Output of a DFT surrogate for materials that may not exist (not simulated directly).

## Tl₉Bi₃WO₁₂ [No. 2], T = 300 K
ML-r²SCAN results
lattice thermal diffusivity αL: 0.39 mm²/s

## Th2Ru6C5 [P4/mbm], neutral C vacancy, C-rich
ML-r²SCAN results
total magnetic moment change ΔM: 0.00 μB

## PrPt₂(111)/TiGe₂(111)
ML-r²SCAN+rVV10 results
work function difference (PrPt₂ minus TiGe₂): -0.67 eV

## Ba₃HfZr₂I₁₈O₅₄ [No. 12]
ML-r²SCAN shifted to the HSE06 gap results
Δn(589 nm): 0.083